Estimates, from a fitted model

# ML-estimated electrical resistivity [μΩ cm]; ML-estimated bulk modulus [GPa]; ML-estimated thermal conductivity [W/m·K]
HfZrTaVGa$_4$: 57, 138, 9.2
cubic SrCo$_2$ (Fd$\bar{3}$m): 66, 76, 13.4
cubic Na$_4$Cd$_{23}$ (Pm$\bar{3}$n): 16.5, 42.7, 45.5
hexagonal NdAlGe$_4$ (P6/mmm): 67, 77, 12.6